# Output of a DFT surrogate for known or invented materials (not simulated directly)

| compound | symmetry | theory | electronic part of the relative permittivity (εel) |
|---|---|---|---|
| Sr3Ca5Mn6Se6S8 | C2/m | ML-r2SCAN | 5.4 |